TaBa₃Sb₃O (space group Pnma, orthorhombic) / ML-r²SCAN+rVV10 (remark: without LO-TO splitting) / top zone-centre optical mode 650 cm^-1
indium aluminum phosphide (InAlP₂) (space group R3m, rhombohedral), antisite P on the Al sublattice / ML-r²SCAN with HSE06 band edges (remark: further charges may be stable) / (−1/0) thermodynamic transition level above the valence band edge 1.90 eV
silver copper chromium fluoride (AgCuCrF₆) (space group C2, monoclinic) / ML-r²SCAN+U / predicted VBM–CBM gap 1.02 eV
crystalline W₃TiC₄ gate on ZrO₂ / ML-DFT-r2SCAN (remark: a learned potential made the glass; this method failed a lab check) / effective work function 4.17 eV